Compound & Theory & Remark & Static dielectric constant \\
\hline
Hf0.87Sc0.09Y0.04Ox glass & ML-DFT (r2SCAN) & a learned potential made the glass & 19.3 \\
Hf0.48Zr0.31Ta0.21O2.1 glass & ML-DFT (r2SCAN) & a learned potential made the glass & 20.6 \\
non-crystalline 51.4SiO$_{2}$·34.3BaO·9.1Al$_{2}$O$_{3}$·5.1Y$_{2}$O$_{3}$ & ML-DFT (r2SCAN) & a learned potential made the glass & 9.5 \\
amorphous Ge30Si11S59 & ML-DFT (r2SCAN) & a learned potential made the glass & 10.4 \\